Surrogate-model predictions for possibly hypothetical materials.

* Ge4TeS3 (space group Pmn21), (110) surface, from the bulk band edges: ML-HSE06 E_vac − E_VBM 4.89 eV
* SnNbO3N (space group P21/c): ML-r2SCAN formation energy from the elements -1.89 eV per atom